Estimates from a network trained on simulations for known or invented materials (not first-principles results):

Q: What does ML-r²SCAN give for Ag7Zn2GaSn2 (Cmmm)?
A: The LSPR quality factor −ε′/ε″ (λ = 633 nm) is 1.27.

Q: What does ML-r²SCAN+rVV10 give for CeAuSb2 (P4/nmm)?
A: The LSPR quality factor −ε′/ε″ (λ = 633 nm) is 0.00.

Q: What does ML-r²SCAN give for Au2TaMo3 (Cmmm)?
A: The LSPR quality factor −ε′/ε″ (λ = 633 nm) is 0.05.

Q: What does ML-r²SCAN give for Pd3Cu2B (Cmmm)?
A: The LSPR quality factor −ε′/ε″ (λ = 633 nm) is 0.38.

Q: What does ML-r²SCAN give for ordered Mg0.5Zn1.5Ag3 (P21/m)?
A: The LSPR quality factor −ε′/ε″ (λ = 633 nm) is 2.69.

Q: What does ML-r²SCAN give for ordered ScMg0.5Zn0.5Ir2 (R-3m)?
A: The LSPR quality factor −ε′/ε″ (λ = 633 nm) is 0.29.

Q: What does ML-r²SCAN give for YMgNiAg (F-43m)?
A: The LSPR quality factor −ε′/ε″ (λ = 633 nm) is 0.65.

Q: What does ML-r²SCAN give for LaYIrGa (Amm2)?
A: The LSPR quality factor −ε′/ε″ (λ = 633 nm) is 0.14.

Q: What does ML-r²SCAN+rVV10 give for KPd2As2 (P21/m)?
A: The LSPR quality factor −ε′/ε″ (λ = 633 nm) is 0.50.

Q: What does ML-r²SCAN give for Sr4La9Ti3 (I4mm)?
A: The LSPR quality factor −ε′/ε″ (λ = 633 nm) is 0.50.

Task: estimate the ML-r²SCAN result for Pt3Co2B (Cmmm).
Answer: LSPR quality factor −ε′/ε″ (λ = 633 nm) 0.23

Task: estimate the ML-r²SCAN result for Ba2Pd3As (Fmmm).
Answer: LSPR quality factor −ε′/ε″ (λ = 633 nm) 0.04